Predictions of a model fitted to DFT for materials that may not exist:

According to ML-r2SCAN+rVV10, Pm-3m PrCd(111) on Pm-3m MgPd(110) (remark: this method failed a lab check) has a work of separation of 2.04 J/m².
According to ML-r2SCAN+rVV10, InP (111)A covered by NaH (100), lattice match 2 (remark: this method failed a lab check) has a work of separation of 0.73 J/m².
According to ML-r2SCAN+rVV10, Cmcm V2B3(010) on P-3m1 CaMg2N2(0001) (remark: this method failed a lab check) has a work of separation of 2.11 J/m².
According to ML-r2SCAN+rVV10, AlF3 (11-20) covered by Mo5Si3 (100), lattice match 2 (remark: this method failed a lab check) has a work of separation of 0.84 J/m².